# Learned estimates of DFT results

Crystal, Space group, Theory, Intrinsic resistivity at 300 K [μΩ cm]
Ta2VPtN, P4/mmm, ML-DFT-r2SCAN, 36.9
Th8NpNi5C13, C2/m, ML-DFT-PBEsol, 123
Sr2Cu3Zn8Al6, R-3m, ML-DFT-r2SCAN, 17.4
Tm3Rh6Ga2, Im-3m, ML-DFT-r2SCAN, 54
CaPdBi, P4/mmm, ML-PBEsol with spin–orbit coupling, 31.8
Ca5MgGa6, Immm, ML-DFT-r2SCAN, 28.5
Sr3Mg7Ru, P6_3/mmc, ML-DFT-r2SCAN, 34.4
Mg2Ga3SiGe2, P-4m2, ML-DFT-PBEsol, 25.4
BaZnSn3, I4mm, ML-DFT-r2SCAN, 21.2
Y4SiSe2S, P2/m, ML-DFT-r2SCAN, 23.8
TaNbGaB, P-3m1, ML-DFT-r2SCAN, 26.2
VPtAl2, P4/mmm, ML-DFT-r2SCAN, 17.3
K2Au3Te3, P-62m, ML-DFT-r2SCAN, 88
RhAu3, Pmmn, ML-PBEsol with spin–orbit coupling, 18.3
TiPd6Sn, P4/mmm, ML-PBEsol with spin–orbit coupling, 25.3
Ac3Bi2Te, Immm, ML-DFT-r2SCAN, 26.6